A fitted model's guesses for real and hypothetical materials (not calculations):

We ran ML-DFT-r2SCAN on CoPd₅Rh₆ (Immm, #71) and found that its energy of formation is 0.08 eV/atom.